Compound; Space group; Functional; Bulk modulus B0 [GPa]
Ba3Ge; Pmma; ML-DFT-PBEsol; 15.7
YSiGe3C; R3m; ML-r2SCAN+D4; 91
In2Ba3Ge4; C2/m; ML-DFT-r2SCAN; 41.6
CoOsYSb; P21/m; ML-DFT-r2SCAN; 128